Surrogate-model predictions

crystal  space group  system  theory  remark  result
MgO  Fm-3m  As migration by the interstitial mechanism, rock-salt, charge +5  ML-r2SCAN  -  migration barrier 3.04 eV
wurtzite GaN  P6₃mc, no. 186  (Ti_{Ga} + P_{N}) complex  ML-estimated HSE06  -  binding energy Eb for (P_{N}-Ti_{Ga})⁺ from P_{N}⁰ + Ti_{Ga}⁺ (positive if bound) 0.08 eV
α-quartz SiO₂  P3₂21, no. 154  (Liᵢ + Ge_{Si}) complex  ML-predicted HSE06  -  binding energy Eb for neutral defects (positive if bound) 1.8 eV
monoclinic HfO₂  -  (Si_{O} + Li_{Hf}) complex  estimated HSE06  -  binding energy Eb for (Li_{Hf}-Si_{O})⁵⁻ from Li_{Hf}³⁻ + Si_{O}²⁻ (positive if bound) -0.86 eV
tetragonal ZrO₂  -  Inᵢ migration, +3 charge state  estimated r2SCAN  -  migration barrier 2.11 eV
zircon-type HfSiO₄  -  Mnᵢ migration, +3 charge state  estimated r2SCAN  -  migration barrier 0.61 eV
alpha-Al₂O₃  -  (Vac_{Al} + Sn_{Al}) complex  ML-predicted HSE06  shallow levels aren't counted  transition level ε(-/0) measured from the VBM 1.39 eV
β-Ga₂O₃  -  (Sr_{Ga} + P_{O}) complex  surrogate HSE06  -  binding energy Eb for (P_{O}-Sr_{Ga})⁴⁺ from P_{O}⁵⁺ + Sr_{Ga}⁻ (positive if bound) 2.61 eV